Output of a DFT surrogate (not first-principles results).

Formula & Space group & Theory & Remark & Result \\
\hline
calcium fluoride (110)–gold(111) interface & - & ML-r2SCAN+rVV10 with HSE06 band edges & - & n-type barrier height 5.53 eV \\
GaSiIr₈W₈ & No. 139 & ML-DFT-PBEsol & - & predicted electronic band gap 0.00 eV \\
Al₂Zn₃TeSe₁₁ & No. 8 & ML-DFT-r2SCAN & - & r2SCAN-calculated ε_inf 8.4 \\
AgCuAs₂Se₄ & No. 42 & ML-r2SCAN+rVV10 & - & Drude plasma energy ħΩ_p 2.12 eV \\
1L germanium monosulfide/niobium carbide (100) & - & ML-r2SCAN+rVV10 with HSE06 band edges & this method failed a lab check & n-type barrier height 0.56 eV \\
junction between indium phosphide and In₀.₂₅Ga₀.₇₅As grown on In₀.₀₄₅Ga₀.₉₅₅As(001) & - & ML-HSE06+SOC & this method failed a lab check & VBO (InP − In₀.₂₅Ga₀.₇₅As) -0.38 eV \\
Ti₂Co₆B & No. 79 & ML-DFT-r2SCAN & - & shear modulus 92 GPa \\
amorphous W₀.₆₁Te₀.₁₉Ni₀.₁₃Si₀.₀₇ & - & ML-DFT-r2SCAN & a learned potential made the glass & density 13.88 g/cm3 \\